Estimated by a model fitted to DFT

With surrogate r2SCAN+rVV10, we obtain for the MoB(001)/Ni₂In₃(011̄1) interface a work of separation of 2.6 J/m².

Calculations on the SrTl(100)/Pt(110) interface with surrogate r2SCAN+rVV10 yield a work of separation of 3.64 J/m².

Calculations on the Ta₅B₆(010)/Cs(110) interface with surrogate r2SCAN+rVV10 yield a work of separation of 1.01 J/m².

With surrogate r2SCAN+rVV10, we obtain for the Ag(110)/Y₅Ge₃(0001) interface a work of separation of 2.38 J/m².

With surrogate r2SCAN+rVV10, we obtain for a TiAl(101)/Nb-terminated NbB₂(0001) stack (remark: this method has passed no lab check, and failed one on pairs that react) a work of separation of 4.51 J/m².

With surrogate r2SCAN+rVV10, we obtain for the WSe₂(0001)/LuNiSb(110) interface a work of separation of 0.6 J/m².

With surrogate r2SCAN+rVV10, we obtain for the Pt₃Si(101̄)/Cr₅B₃(101) interface a work of separation of 4.32 J/m².

Calculations on the Ni₃N(112̄1)/Sn(110) interface with surrogate r2SCAN+rVV10 yield a work of separation of 2.73 J/m².

With surrogate r2SCAN+rVV10, we obtain for the Pt₂Ge(101̄1)/CuAu(101) interface a work of separation of 2.53 J/m².

With surrogate r2SCAN+rVV10, we obtain for Fm-3m Ar(110) on F-43m ZnTe(110) a work of separation of 0.12 J/m².

With surrogate r2SCAN+rVV10, we obtain for the RbGeI₃(100)/Co₃O₄(100) interface a work of separation of 1.14 J/m².

With surrogate r2SCAN+rVV10, we obtain for the Co₂Si(100)/trigonal SiO₂(101̄1) interface (remark: this method failed a lab check: work of separation) a work of separation of 2.21 J/m².

Calculations on a Ni(001)/PtCoO₂(112̄0) stack with surrogate r2SCAN+rVV10 (remark: this method has passed no lab check, and failed one on pairs that react) yield a work of separation of 3.15 J/m².

With surrogate r2SCAN+rVV10, we obtain for the Hf(0001)/Ag₂SiO₃(001) interface (remark: this method failed a lab check: work of separation) a work of separation of 3.99 J/m².

Calculations on a Rh(111)/WSi₂(110) stack with surrogate r2SCAN+rVV10 (remark: this method has passed no lab check, and failed one on pairs that react) yield a work of separation of 4.92 J/m².

With surrogate r2SCAN+rVV10, we obtain for the YB₄(100)/Bi(011̄5) interface a work of separation of 1.47 J/m².

With surrogate r2SCAN+rVV10, we obtain for Fm-3m LiH(100) on R3m MoS2(0001) a work of separation of 0.39 J/m².

Calculations on a Sr(111)/Si-terminated Mo₃Si(110) stack with surrogate r2SCAN+rVV10 (remark: this method has passed no lab check, and failed one on pairs that react) yield a work of separation of 2.03 J/m².

Calculations on the Tm(0001)/PbBr₂(001) interface with surrogate r2SCAN+rVV10 (remark: this method failed a lab check: work of separation) yield a work of separation of 1.88 J/m².

Calculations on the Ca₂Sn(001)/LaCuOSe(101) interface with surrogate r2SCAN+rVV10 yield a work of separation of 1.07 J/m².

With surrogate r2SCAN+rVV10, we obtain for the NbRu(111)/KF(100) interface (remark: this method failed a lab check: work of separation) a work of separation of 0.93 J/m².

With surrogate r2SCAN+rVV10, we obtain for the NbPd₃(112)/V(111) interface a work of separation of 4.1 J/m².

With surrogate r2SCAN+rVV10, we obtain for the Sc₅Ge₃(101̄0)/Ni₃C(101̄4) interface a work of separation of 4.16 J/m².

Calculations on the Zr₂Se(100)/NiSb₂(010) interface with surrogate r2SCAN+rVV10 yield a work of separation of 1.17 J/m².

With surrogate r2SCAN+rVV10, we obtain for the Ni₃S₂(101̄1)/PtSi(011) interface a work of separation of 1.55 J/m².

Calculations on the CaMoO₄(001)/tetragonal HfO₂(001) interface with surrogate r2SCAN+rVV10 yield a work of separation of 1.4 J/m².

With surrogate r2SCAN+rVV10, we obtain for the Ag(111)/Al₆Ge₅(101̄1) interface (remark: this method failed a lab check: work of separation) a work of separation of 1.63 J/m².

With surrogate r2SCAN+rVV10, we obtain for the NbAs(103)/Co₂AlSi₂(0001) interface a work of separation of 1.9 J/m².

Calculations on the Ru(101̄1)/FeSn(0001) interface with surrogate r2SCAN+rVV10 yield a work of separation of 4.78 J/m².

With surrogate r2SCAN+rVV10, we obtain for Fm-3m LiBr(100) on F-43m ScNiSb(100) a work of separation of 0.55 J/m².

Calculations on R-3 Te4O9(0001) on Pn-3m SiC2N4(111) with surrogate r2SCAN+rVV10 yield a work of separation of 0.97 J/m².

Calculations on P4mm BaTiO3(100) on P4mm PbTiO3(100) with surrogate r2SCAN+rVV10 yield a work of separation of 2.58 J/m².